# Estimates from a network trained on simulations for possibly hypothetical materials

When magnesium replacing gadolinium in monoclinic gadolinium pyrosilicate (C2/m, #12) is calculated with ML-hybrid DFT (HSE06) (remark: further charges may be stable), the trap level Et − Ev (0/+) is 0.01 eV.

When Mg(NH2)2 (P21/c) is calculated with ML-hybrid DFT (HSE06), the optical dielectric constant is 2.50.

We ran ML-DFT (r2SCAN) on the tetragonal ErNaO2(105) surface (I4_1/amd, #141) and found that its E_surf is 1.10 J m⁻².

We ran ML-r2SCAN+rVV10 on the Hf(0001)/BaO-terminated BaZrO3(001) (cubic perovskite type) interface (remark: this method failed a lab check) and found that its work of interfacial separation per unit area is 1.23 J m⁻².

When Tc dissolved in Ag at 650 K is calculated with ML-DFT (r2SCAN), the segregation free energy at grain boundaries (ΔF_seg) is -0.03 eV.

When the monoclinic Ga4HfO8(20-1) surface (C2/m, #12) (from the bulk band edges) is calculated with ML-hybrid DFT (HSE06), the E_vac − E_VBM is 9.92 eV.

We ran ML-r2SCAN+rVV10 on a tetragonal Ti5Si4(001)/tetragonal Sr2ZnN2(001) stack (remark: this method failed a lab check) and found that its interface separation energy is 2.11 J m⁻².

When trigonal Ca2Se3Sn (P-3m1, #164) is calculated with ML-r2SCAN+rVV10, the valence-band hole effective mass is 0.52 mₑ.